Surrogate-model predictions

Q: What does ML-predicted r2SCAN+rVV10 give for Ag(100) [Fm-3m] on a ZrMo₂(100) [Fd-3m] substrate?
A: The ideal work of separation (W_sep) is 2.8 J/m².

Task: estimate the ML-predicted r2SCAN+rVV10 result for MnPt(001) [P4/mmm] on a PbSe(100) [Fm-3m] substrate (remark: this method failed a lab check: work of separation).
Answer: ideal work of separation (W_sep) 1.8 J/m²

Q: What does ML-predicted r2SCAN+rVV10 give for ZnGa₂O₄(100) [Fd-3m] on a Ba₂BiSbO₆(01-12) [R-3] substrate?
A: The ideal work of separation (W_sep) is 1.9 J/m².

Q: What does ML-predicted r2SCAN+rVV10 give for RuO₂(100) [P4₂/mnm] on a BaAgP(0001) [P6₃/mmc] substrate (remark: this method failed a lab check: work of separation)?
A: The ideal work of separation (W_sep) is 1.4 J/m².

Task: estimate the ML-predicted r2SCAN+rVV10 result for LuIr₂(110) [Fd-3m] on a BiSe₂(100) [C2/m] substrate (remark: this method failed a lab check: work of separation).
Answer: ideal work of separation (W_sep) 2.8 J/m²

Q: What does ML-predicted r2SCAN+rVV10 give for Co(10-10) [P6₃/mmc] on a SrMg₂Sb₂(0001) [P-3m1] substrate (remark: this method failed a lab check: work of separation)?
A: The ideal work of separation (W_sep) is 1.9 J/m².

Q: What does ML-predicted r2SCAN+rVV10 give for Pnma NiGe(001) on Pm-3m MgAu(110)?
A: The ideal work of separation (W_sep) is 2 J/m².

Q: What does ML-predicted r2SCAN+rVV10 give for IrO₂(110) [P4₂/mnm] on a TaB₂(10-11) [P6/mmm] substrate?
A: The ideal work of separation (W_sep) is 2.7 J/m².

Q: What does ML-predicted r2SCAN+rVV10 give for Ir(110) [Fm-3m] on an AgInS₂(110) [I-42d] substrate (remark: this method failed a lab check: work of separation)?
A: The ideal work of separation (W_sep) is 2.4 J/m².

Task: estimate the ML-predicted r2SCAN+rVV10 result for Li₂ZrF₆(20-21) [P-31m] on a SrCaSn(100) [Pnma] substrate.
Answer: ideal work of separation (W_sep) 0.3 J/m²

Q: What does ML-predicted r2SCAN+rVV10 give for YZn(100) [Pm-3m] on a CaZnF₄(101) [I4₁/a] substrate (remark: this method failed a lab check: work of separation)?
A: The ideal work of separation (W_sep) is 2.5 J/m².

Q: What does ML-predicted r2SCAN+rVV10 give for Pm-3m HfRu(110) on Pnma YScO3(001) (remark: this method failed a lab check: work of separation)?
A: The ideal work of separation (W_sep) is 2.6 J/m².

Q: What does ML-predicted r2SCAN+rVV10 give for Ti₂InN(0001) [P6₃/mmc] on a MgSe(100) [Fm-3m] substrate (remark: this method failed a lab check: work of separation)?
A: The ideal work of separation (W_sep) is 2 J/m².

Q: What does ML-predicted r2SCAN+rVV10 give for Fm-3m Cu(110) on C2/c LiTa3O8(110) (remark: this method failed a lab check: work of separation)?
A: The ideal work of separation (W_sep) is 0.8 J/m².

Q: What does ML-predicted r2SCAN+rVV10 give for Pm-3m BaZrO3(100) on R-3m RbErS2(0001)?
A: The ideal work of separation (W_sep) is 0.4 J/m².

Task: estimate the ML-predicted r2SCAN+rVV10 result for C2/m Hf2Te(001) on F-43m BN(100) (remark: this method failed a lab check: work of separation).
Answer: ideal work of separation (W_sep) 2.1 J/m²

Q: What does ML-predicted r2SCAN+rVV10 give for the interface between In(101) and Zr-terminated ZrB₂(0001) (aluminium diboride structure) (remark: this method has passed no lab check, and failed one on pairs that react)?
A: The separation work is 3 J/m².

Task: estimate the ML-predicted r2SCAN+rVV10 result for Os(10-10) [P6₃/mmc] on a SrAgP(10-10) [P6₃/mmc] substrate (remark: this method failed a lab check: work of separation).
Answer: ideal work of separation (W_sep) 2.4 J/m²

Task: estimate the ML-predicted r2SCAN+rVV10 result for LaZn(110) [Pm-3m] on a CuAu(101) [P4/mmm] substrate.
Answer: ideal work of separation (W_sep) 2.5 J/m²

Q: What does ML-predicted r2SCAN+rVV10 give for Pd₃Sn(100) [Pm-3m] on a BaS(100) [Fm-3m] substrate (remark: this method failed a lab check: work of separation)?
A: The ideal work of separation (W_sep) is 1.4 J/m².

Task: estimate the ML-predicted r2SCAN+rVV10 result for Ca(100) [Fm-3m] on a PaIr₃(110) [Pm-3m] substrate.
Answer: ideal work of separation (W_sep) 3.5 J/m²

Q: What does ML-predicted r2SCAN+rVV10 give for HfIr₃(110) [Pm-3m] on a Rb₂ZnCl₄(001) [Pnma] substrate (remark: this method failed a lab check: work of separation)?
A: The ideal work of separation (W_sep) is 0.8 J/m².

Task: estimate the ML-predicted r2SCAN+rVV10 result for CaTi₂O₄(010) [Cmcm] on a Cs₂P₃(001) [Fmmm] substrate (remark: this method failed a lab check: work of separation).
Answer: ideal work of separation (W_sep) 0.3 J/m²

Task: estimate the ML-predicted r2SCAN+rVV10 result for P4/mmm CoPt(100) on I4/mmm TaNi2(001).
Answer: ideal work of separation (W_sep) 4.4 J/m²

Task: estimate the ML-predicted r2SCAN+rVV10 result for FeRh(100) [Pm-3m] on a CoGe(110) [C2/m] substrate.
Answer: ideal work of separation (W_sep) 4.4 J/m²

Q: What does ML-predicted r2SCAN+rVV10 give for YOF(0001) [R-3m] on an Er₂O₂Se(01-11) [P-3m1] substrate?
A: The ideal work of separation (W_sep) is 0.6 J/m².

Task: estimate the ML-predicted r2SCAN+rVV10 result for Pt₂Ge₃(100) [Pnma] on a Pd₂Si(10-10) [P-62m] substrate.
Answer: ideal work of separation (W_sep) 3.3 J/m²

Task: estimate the ML-predicted r2SCAN+rVV10 result for P-6m2 LiPd(10-10) on Im-3m Cs(100).
Answer: ideal work of separation (W_sep) 1.2 J/m²

Q: What does ML-predicted r2SCAN+rVV10 give for CaAg(010) [Cmcm] on a CuAl(001) [C2/m] substrate?
A: The ideal work of separation (W_sep) is 2.1 J/m².

Task: estimate the ML-predicted r2SCAN+rVV10 result for PrCd(111) [Pm-3m] on an Al₂O₃(0001) [R-3c] substrate (remark: this method failed a lab check: work of separation).
Answer: ideal work of separation (W_sep) 2 J/m²

Q: What does ML-predicted r2SCAN+rVV10 give for Pm-3n V3Sb(110) on Fm-3m Mg2Sn(110) (remark: this method failed a lab check: work of separation)?
A: The ideal work of separation (W_sep) is 2.7 J/m².

Q: What does ML-predicted r2SCAN+rVV10 give for Pnma Ru2Si(001) on Pbcm CaNb2O4(010) (remark: this method failed a lab check: work of separation)?
A: The ideal work of separation (W_sep) is 1.4 J/m².